Estimates from a network trained on simulations for possibly hypothetical materials:

Calculations on amorphous Al₀.₅₉Si₀.₃₅Y₀.₀₆O₀.₉₆₃N₀.₄₇₄ with ML-DFT-r2SCAN (remark: a learned potential made the glass) yield an energy of formation per atom of -2.4 eV per atom. Calculations on amorphous (MgO)₀.₆₈₄(Al₂O₃)₀.₃₁₆ with ML-DFT-r2SCAN (remark: a learned potential made the glass) yield an energy of formation per atom of -3.0 eV per atom. With ML-r2SCAN+D3, we obtain for amorphous Si₂₀Te₆₄Se₁₆ (at.%) (remark: a learned potential made the glass) an energy of formation per atom of 0.0 eV per atom. With ML-r2SCAN+D3, we obtain for amorphous Sb₂₆Se₇₄ (at.%) (remark: a learned potential made the glass) an energy of formation per atom of -0.1 eV per atom. Calculations on amorphous Si12Se57S31 with ML-r2SCAN+D3 (remark: a learned potential made the glass) yield an energy of formation per atom of -0.1 eV per atom. With ML-DFT-r2SCAN, we obtain for amorphous Si74Mg26 oxide (remark: a learned potential made the glass) an energy of formation per atom of -2.9 eV per atom. With ML-r2SCAN+D3, we obtain for amorphous Si₉As₁₄S₇₇ (at.%) (remark: a learned potential made the glass) an energy of formation per atom of -0.1 eV per atom. Calculations on amorphous Ge₃₇Si₇Se₃₅S₂₁ (at.%) with ML-r2SCAN+D3 (remark: a learned potential made the glass) yield an energy of formation per atom of -0.2 eV per atom. Calculations on amorphous As68Mg26Al6 oxynitride with 26% N with ML-DFT-r2SCAN (remark: a learned potential made the glass) yield an energy of formation per atom of -1.8 eV per atom. Calculations on amorphous As34Ga8Sb5Te53 with ML-r2SCAN+D3 (remark: a learned potential made the glass) yield an energy of formation per atom of 0.0 eV per atom. Calculations on amorphous (SiO₂)₀.₇₁₉(Y₂O₃)₀.₁₆₈(TiO₂)₀.₀₈₄(Al₂O₃)₀.₀₃ with ML-DFT-r2SCAN (remark: a learned potential made the glass) yield an energy of formation per atom of -3.2 eV per atom. Calculations on amorphous (Sc₂O₃)₀.₇₃₉(SiO₂)₀.₂₆₁ with ML-DFT-r2SCAN (remark: a learned potential made the glass) yield an energy of formation per atom of -3.5 eV per atom. With ML-DFT-r2SCAN, we obtain for amorphous (SiO₂)₀.₇₈(Al₂O₃)₀.₁₄₆(Sc₂O₃)₀.₀₇₃ (remark: a learned potential made the glass) an energy of formation per atom of -3.0 eV per atom. With ML-r2SCAN+D3, we obtain for amorphous Ge₂₈Si₁₂Se₄S₅₆ (at.%) (remark: a learned potential made the glass) an energy of formation per atom of -0.4 eV per atom. With ML-DFT-r2SCAN, we obtain for amorphous GeO₁.₁₇₂N₀.₅₅₂ (remark: a learned potential made the glass) an energy of formation per atom of -1.5 eV per atom. With ML-DFT-r2SCAN, we obtain for amorphous (SiO₂)₀.₈₁(Al₂O₃)₀.₁₅₅(La₂O₃)₀.₀₃₆ (remark: a learned potential made the glass) an energy of formation per atom of -3.0 eV per atom. With ML-DFT-r2SCAN, we obtain for amorphous Si₀.₆Mg₀.₂₈Sc₀.₁₂O₁.₁₄₆N₀.₃₄₂ (remark: a learned potential made the glass) an energy of formation per atom of -2.5 eV per atom. Calculations on amorphous Ga₅₁Ge₄₉ (at.%) with ML-r2SCAN+D3 (remark: a learned potential made the glass) yield an energy of formation per atom of -0.4 eV per atom. With ML-r2SCAN+D3, we obtain for amorphous Ge₃₄Te₃₆Se₃₀ (at.%) (remark: a learned potential made the glass) an energy of formation per atom of 0.0 eV per atom. Calculations on amorphous (Al₂O₃)₀.₉₁(Sc₂O₃)₀.₀₉ with ML-DFT-r2SCAN (remark: a learned potential made the glass) yield an energy of formation per atom of -3.2 eV per atom. With ML-DFT-r2SCAN, we obtain for amorphous (MgO)₀.₇₆₅(Al₂O₃)₀.₂₃₅ (remark: a learned potential made the glass) an energy of formation per atom of -2.9 eV per atom. Calculations on amorphous As71Y21Sc8 oxynitride with 20% N with ML-DFT-r2SCAN (remark: a learned potential made the glass) yield an energy of formation per atom of -2.1 eV per atom. With ML-DFT-r2SCAN, we obtain for amorphous Si₀.₆Al₀.₄O₁.₃₅₄N₀.₂₉₇ (remark: a learned potential made the glass) an energy of formation per atom of -2.6 eV per atom. With ML-r2SCAN+D3, we obtain for amorphous Si28Ga6Se66 (remark: a learned potential made the glass) an energy of formation per atom of -0.4 eV per atom.